Task: estimate the ML-r2SCAN+rVV10 result for antifluorite Rh2P(111)/trigonal SrSb2O6(10-11) (remark: this method failed a lab check).
Answer: work of separation (WoS) 1.27 J m-2

Task: estimate the ML-r2SCAN+rVV10 with HSE06 band edges result for a silicon antisite on the oxygen site in SiO2 (P21/c) (remark: further charges may be stable).
Answer: (0/+) defect level above the top of the valence band 3.12 eV